Machine-learning estimates, not calculations

ML-predicted HSE06 predicts that a Mg atom occupying an In lattice site next to a Ta atom occupying an In lattice site (MgIn–TaIn) in zincblende InP (remark: shallow levels aren't counted) has a transition level below conduction band (+1/0) of 0.1 eV.
ML-estimated HSE06 predicts that a Ta atom occupying a Hf lattice site next to a Ti atom occupying a Zr lattice site (TaHf–TiZr) in HfO4Zr (Pc) (ordered alloy structure) (remark: shallow levels aren't counted) has a transition level below conduction band (+1/0) of 1.97 eV.
ML-estimated HSE06 predicts that a F interstitial next to a N interstitial (F_i–N_i) in 4H-CSi (remark: shallow levels aren't counted) has a transition level below conduction band (-1/-2) of 0.77 eV.
ML-HSE06 predicts that a C atom occupying an In lattice site next to a Co interstitial (C_In–Co_i) in bixbyite In2O3 has a binding energy (positive if they attract) (Fermi level at mid-gap) of 0.59 eV.
ML-r2SCAN predicts that Sb hopping between interstitial positions in θ-Al2O3 (C2/m) (charge state +3) has a migration barrier of 1.4 eV.
estimated HSE06 predicts that Fe on Ga's site next to I on N's site in wurtzite GaN (P63mc) (remark: shallow levels aren't counted) has a transition level above valence band (+2/+1) of 1.32 eV.
ML-estimated HSE06 predicts that Fe hopping between interstitial positions in polar orthorhombic HfO2 (Pca21) (charge state +3) has a migration barrier of 3.12 eV.
surrogate HSE06 gives a Lu atom occupying a Si lattice site next to a Mn atom occupying a Hf lattice site (LuSi–MnHf) in hafnon (HfO4Si) (remark: shallow levels aren't counted) a transition level above valence band (-1/-2) of 3.01 eV.
ML-estimated r2SCAN predicts that V_Cd-mediated Hf_Cd diffusion in zincblende CdTe (F-43m) (charge state -1) has a migration barrier of 1.38 eV.
surrogate HSE06 predicts that a Cl interstitial next to a Mn interstitial (Cl_i–Mn_i) in Si-I has a binding energy (positive if they attract) (Cl_i(+1) + Mn_i(0) → Cl_i–Mn_i(+1)) of 0.99 eV.
surrogate HSE06 predicts that a nitrogen divacancy (VN–VN) in wurtzite AlN has a binding energy (positive if they attract) (v_N(-1) + v_N(0) → v_N–v_N(-1)) of 1.25 eV.
surrogate HSE06 gives a Cl atom occupying an O lattice site next to a La atom occupying a Sn lattice site (ClO–LaSn) in alpha-OSn (P4/nmm) (remark: shallow levels aren't counted) a transition level above valence band (+2/0) of 0.12 eV.
ML-HSE06 gives a Se atom occupying an As lattice site next to a vacancy on the As sublattice (SeAs–VAs) in cubic AsGa a binding energy (positive if they attract) (Se_As(+1) + v_As(+1) → Se_As–v_As(+2)) of -0.04 eV.
ML-predicted HSE06 gives Se on C's site next to interstitial F in C (Fd-3m) a binding energy (positive if they attract) (Fermi level at the valence band's top) of 2.52 eV.
ML-HSE06 gives a Mo atom occupying a B lattice site next to a vacancy on the B sublattice (MoB–VB) in zincblende BN a binding energy (positive if they attract) (Mo_B(0) + v_B(-3) → Mo_B–v_B(-3)) of 1.78 eV.
surrogate HSE06 predicts that Si migration by the interstitial mechanism in Ga2O3 (C2/m) (β-phase, charge +2) has a migration barrier of 1 eV.
ML-HSE06 predicts that As hopping between interstitial positions in rutile GeO2 (P42/mnm) (charge state +5) has a migration barrier of 1.27 eV.
ML-predicted HSE06 gives Cu migration by the interstitial mechanism in WSe2 (P63/mmc) (bulk 2H, charge +1) a migration barrier of 0.56 eV.
surrogate HSE06 gives a Ga atom occupying an O lattice site next to a vacancy on the O sublattice (GaO–VO) in monoclinic O2Zr (remark: shallow levels aren't counted) a transition level above valence band (+2/+1) of 2.64 eV.
ML-HSE06 predicts that a Fe atom occupying an In lattice site next to a W atom occupying an In lattice site (FeIn–WIn) in GaInO4Zn (P2/m) (ordered alloy structure) has a binding energy (positive if they attract) (Fe_In(0) + W_In(+1) → Fe_In–W_In(+1)) of 0.7 eV.
ML-predicted r2SCAN predicts that V_Cu-mediated As_Cu diffusion in fcc Cu (Fm-3m) has a migration barrier of 0.87 eV.
ML-HSE06 gives a N atom occupying a Ge lattice site next to a F interstitial (N_Ge–F_i) in zincblende GeSi (ordered alloy structure) a binding energy (positive if they attract) (Fermi level at mid-gap) of 1.18 eV.
ML-estimated r2SCAN predicts that Ga hopping between interstitial positions in zircon-type O4SiZr (I41/amd) (charge state -1) has a migration barrier of 0.48 eV.
ML-predicted HSE06 gives interstitial H next to interstitial Li in wurtzite ZnO (P63mc) a binding energy (positive if they attract) (between neutral defects) of -0.32 eV.
estimated HSE06 gives a Sn atom occupying a Mg lattice site next to a Co interstitial (Sn_Mg–Co_i) in B1 MgO a binding energy (positive if they attract) (Sn_Mg(0) + Co_i(+1) → Sn_Mg–Co_i(+1)) of 0.5 eV.
estimated HSE06 predicts that F on S's site next to K on Zn's site in zinc-blende ZnS (F-43m) has a binding energy (positive if they attract) (F_S(+1) + K_Zn(-1) → F_S–K_Zn(0)) of 1.62 eV.
ML-estimated HSE06 predicts that a vacancy of N next to a vacancy of N in beta-Si3N4 (P63/m) has a binding energy (positive if they attract) (v_N(-1) + v_N(0) → v_N–v_N(-1)) of 1.37 eV.